{"compound": "orthorhombic CaMn₄Ag₂As₂ (calcium manganese silver arsenide)", "space_group": "#64", "system": "(001) facet", "method": "ML-RPBE", "DFT (RPBE) adsorption energy for H* [eV]": -0.13}